Surrogate-model predictions

estimated r2SCAN predicts that the -2 state of Si on the Te site paired with a Te vacancy in zinc-blende ZnTe has a kinetic barrier to long-range diffusion of 2.05 eV.

ML-estimated r2SCAN predicts that the 0 state of interstitial Si atoms in ZrO2 [P21/c] (monoclinic) has an activation energy for migration of 2.31 eV.